crystal  space group  case  method  remark  result
(B,Y)Ox-inserted amorphous SiO2/HfO2 (inserted cations: 75% B, 25% Y)  -  -  ML-r²SCAN  a learned potential made the glass; this method failed a lab check; the HfO2 is largely crystalline  threshold voltage shift -0.23 V
SiB5CS5  P3m1  -  ML-r2SCAN+rVV10  -  effective mass (holes) 0.7 m₀
Ba2BeAl6Te5S7  Fdd2  v_{Al}^{0} defect, under aluminum-rich conditions  ML-r²SCAN  -  E_form 4.2 eV
amorphous Y2O3-Ta2O5-SiO2 (29.7 mol% Y2O3 and 26.6 mol% Ta2O5, balance SiO2)  -  -  ML-r²SCAN  a learned potential made the glass  estimated electronic gap counting tail states 4.0 eV
Mn3Si2Se6  P-31c  N_{Se} defect  ML-HSE  further charges may be stable  transition level ε(0/-1) measured from the VBM 0.2 eV
LiTiF5  C2/c  (11-1) surface, from the bulk band edges  ML-r2SCAN+U  -  VBM depth below vacuum 10.3 eV
Pa2O5 (protactinium oxide)  C2/c  -  ML-r2SCAN+U  -  formation energy -3.8 eV/atom
La16Te2Se7SO14  Fmmm  -  ML-r2SCAN+rVV10  -  estimated energy gap 1.8 eV